# Predictions of a model fitted to DFT for possibly hypothetical materials

With ML-r²SCAN, we obtain for Ge1 In3 N15 Si2 Zr6 (R3̄) a ΔH_f of -1.09 eV atom⁻¹.
Calculations on Li5AlGe2O8 (P21) with ML-r²SCAN yield a ΔH_f of -2.33 eV atom⁻¹.
With ML-r2SCAN+rVV10, we obtain for La4 Se3 Zn1 (I4/mmm) a ΔH_f of -1.76 eV atom⁻¹.
With ML-r²SCAN, we obtain for Mn3 Mo1 O6 (R3) a ΔH_f of -2.04 eV atom⁻¹.